Estimated by a model fitted to DFT

Compound, Space group, Case, Method, Remark, Result
monoclinic HfO2, -, P-on-O substitution next to N at a site normally held by O, surrogate HSE06, shallow levels aren't counted, distance of the 0/-2 level below the conduction band 2.47 eV
"Hf0.5Zr0.5O2 in hafnia's polar orthorhombic form, with Hf and Zr in alternate (001) planes", -, As substituting for Zr paired with a Cu atom occupying a Zr site, ML-HSE06, shallow levels aren't counted, depth of the +2/+1 level below the CBM 5.09 eV
ZnTe, F-43m, arsenic on the tellurium site paired with a missing zinc atom, ML-estimated HSE06, shallow levels aren't counted, +1/0 level below the conduction band minimum 1.89 eV
tetragonal SrTiO3, I4/mcm, Be_Sr-V_O pair, surrogate HSE06, shallow levels aren't counted, +3/+2 transition level relative to the CBM (downward) 2.93 eV
zinc-blende GaAs, -, nearest-neighbor pair of a Cl atom at an interstitial site and a Br_As substitution, estimated HSE06, shallow levels aren't counted, +1/-1 level below the conduction band minimum 0.06 eV
hexagonal La2O3, P-3m1, lanthanum atom occupying an oxygen site next to a nickel interstitial, surrogate HSE06, shallow levels aren't counted, +6/+5 level below the conduction band minimum 3.32 eV
alpha-quartz SiO2, P3221, Sb-on-Si substitution as a nearest neighbour of P on the Si sublattice, estimated HSE06, shallow levels aren't counted, charge transition level (+2/0) below the conduction band minimum 4.43 eV
"zircon, ZrSiO4", -, Mg on Zr's site next to a vacancy of O, ML-predicted HSE06, shallow levels aren't counted, E_C − ε(+2/0) 5.89 eV
zinc-blende GaSb, -, nearest-neighbor pair of a Zn atom occupying a Ga site and W on the Ga site, ML-HSE06, shallow levels aren't counted, 0/-1 level below the conduction band minimum 0.04 eV
wurtzite GaN, -, C_N-Ni_i pair, estimated HSE06, shallow levels aren't counted, 0/-1 transition level relative to the CBM (downward) 0.66 eV
β-Ga2O3, C2/m, Al on Ga's site next to Mo on Ga's site, ML-estimated HSE06, shallow levels aren't counted, depth of the +2/+1 level below the CBM 2.14 eV
wurtzite ZnO, P63mc, 1NN complex of Re substituting for Zn with Zr occupying one Zn site, ML-predicted HSE06, shallow levels aren't counted, transition level below conduction band (+3/+2) 0.43 eV